{"compound": "Sc2HfTaOs4", "space_group": "R-3m", "system": "(10-17) surface", "method": "ML-r²SCAN", "surface energy [J/m²]": 2.98}
{"compound": "zinc", "space_group": "Fm3̄m, no. 225", "system": "(110) face", "method": "ML-r²SCAN", "adsorption energy of H by r2SCAN [eV]": 0.34}
{"compound": "Ba₄N₂HBr", "space_group": "R3̄m, no. 166", "system": "(0001) face, from the bulk band edges", "method": "ML-HSE", "ionization potential [eV]": 4.86}
{"compound": "Rb₂Ca₃I₈ (rubidium calcium iodide)", "space_group": "R3̄m, no. 166", "method": "ML-HSE", "remark": "without LO-TO splitting", "highest zone-center phonon frequency [cm⁻¹]": 196}
{"compound": "Zr4Sb3", "space_group": "I-43d", "system": "(100) surface", "method": "ML-r²SCAN", "work function [eV]": 3.81}
{"compound": "Ga", "space_group": "I4/mmm", "system": "dilute N solute", "method": "ML-r²SCAN", "heat of solution from its element [eV]": 1.35}
{"compound": "PdTeO₅", "space_group": "Cc, no. 9", "method": "ML-r2SCAN+rVV10", "predicted band gap [eV]": 0.83}
{"compound": "In₂MoO₄(TeO₃)₂", "space_group": "P2₁/c, no. 14", "system": "F incorporated on the O sublattice, at the allowed chemical potentials that minimize its formation energy", "method": "ML-r2SCAN+rVV10 with HSE06 band edges", "remark": "further charges may be stable", "formation energy with Fermi level in mid gap [eV]": 0.02}
{"compound": "Ca₂PtAu₃Ge₄ (calcium platinum gold germanide)", "space_group": "P4̄m2, no. 115", "method": "ML-r²SCAN", "shear modulus [GPa]": 18.8}
{"compound": "Cs4CoTiO6", "space_group": "Amm2", "method": "ML-r2SCAN+U", "mean electron effective mass [electron masses]": 29}
{"compound": "Tl₂ZnO₂ (thallium zinc oxide)", "space_group": "C2/c, no. 15", "method": "ML-r²SCAN", "mean electron effective mass [electron masses]": 0.38}
{"compound": "KBaF₃ (potassium barium fluoride)", "space_group": "Pm3̄m, no. 221", "method": "ML-r²SCAN", "remark": "without LO-TO splitting", "highest zone-center phonon frequency [cm⁻¹]": 280}
{"compound": "GaAl₇N₈ (gallium aluminum nitride)", "space_group": "Cm, no. 8", "system": "Mg incorporated on the Ga sublattice", "method": "an ML model of the study of a defect (r2SCAN, against HSE06's band edges, with one trapped carrier's self-interaction removed)", "remark": "further charges may be stable", "defect's formation energy in mid-gap, under the growth that favours it [eV]": 0.43}
{"compound": "67.4SiO₂-22.1GeO₂-6.1B₂O₃-4.4Y₂O₃ glass (mol%)", "method": "ML-r2SCAN+rVV10", "remark": "a learned potential made the glass", "formation energy [eV/atom]": -2.72}
{"compound": "Na₃PaS₄ (sodium protactinium sulfide)", "space_group": "I4̄3m, no. 217", "system": "Na vacancy migration, ion charge: 1, path: the easiest", "method": "ML-HSE06 on a learned potential's paths", "migration barrier [eV]": 0.46}
{"compound": "CuAu(101) on LiCl(001) (rock salt structure)", "method": "ML-r2SCAN+rVV10 with HSE06 band edges", "electron barrier [eV]": 4.33}
{"compound": "Al₀.₄₄Si₀.₃₇Y₀.₁₁Ti₀.₀₈O₁.₂₁₂N₀.₃₄₂ glass", "method": "ML-r²SCAN", "remark": "a learned potential made the glass", "formation energy [eV/atom]": -2.67}
{"compound": "Ta₄Mo₃Fe intermetallic", "space_group": "Pmmm, no. 47", "system": "(112) face", "method": "ML-r²SCAN", "surface energy [J/m²]": 2.86}
{"compound": "Ta₃Re intermetallic", "space_group": "Immm, no. 71", "method": "ML-r²SCAN", "bulk modulus [GPa]": 245}
{"compound": "HfO₂–ReMo interface, with 2 O/nm² at the interface", "method": "ML-r²SCAN", "remark": "a learned potential made the glass", "unrelaxed work of separation [J/m²]": 2.98}
{"compound": "85.1SiO₂-10.3La₂O₃-4.6Sc₂O₃ glass (mol%)", "method": "ML-HSE", "remark": "a learned potential made the glass", "predicted gap with tail states [eV]": 5.82}
{"compound": "Cs₂LiRuCl₆ (cesium lithium ruthenium chloride)", "space_group": "C2/c, no. 15", "method": "ML-r2SCAN+rVV10", "mean electron effective mass [electron masses]": 15.3}
{"compound": "Sr₄Fe₃Mo₃N₂O₁₈", "space_group": "Pc, no. 7", "method": "ML-HSE", "predicted band gap [eV]": 1.70}
{"compound": "BiMgF₅ (bismuth magnesium fluoride)", "space_group": "P2₁/c, no. 14", "method": "ML-r²SCAN", "remark": "without LO-TO splitting", "highest zone-center phonon frequency [cm⁻¹]": 545}